Wherever a method is named below, the value is a machine-learned estimate of what it would give, not a calculation or measurement. Some random noise has been added.

[ML-predicted r2SCAN] The interfacial dopant segregation energy for the Ni_i defect at the interface of amorphous Si0.7Ge0.3O2 on Si(001) (remark: an idealized interface; a learned potential made the glass) is -0.3 eV.
[ML-predicted r2SCAN] The dopant segregation energy (best interface site relative to the semiconductor interior, negative if the interface is preferred) for one Li atom in an interstitial position at the plane of contact between Rh and Si(111) (remark: an idealized interface) is about -1.3 eV.
Question: For Mn at an interstitial site at an interface site in the AuSn/Si(110) stack (remark: an idealized interface), what is the segregation energy in ML-predicted r2SCAN? Answer: about -1.34 eV.
Result for an extra Pt atom between lattice sites at the boundary between Ge(001) and a film of amorphous Al2Si2O7 (remark: an idealized interface; a learned potential made the glass), ML-predicted r2SCAN level, segregation energy (dopant energy at the best interface site minus that inside the semiconductor): -1.2 eV.
According to ML-predicted r2SCAN, the interface segregation energy (lowest-energy interface site minus semiconductor bulk site) for an interstitial Li atom sitting between the Hf3Si2 (U3Si2 type) film and the Si(111) surface (remark: an idealized interface) equals -0.4 eV.
The interface segregation energy obtained with ML-predicted r2SCAN for a single Cl interstitial at the plane of contact between Hf2Cu (relaxed from COD 1524980) and Si(110) (remark: an idealized interface) is -3.7 eV.
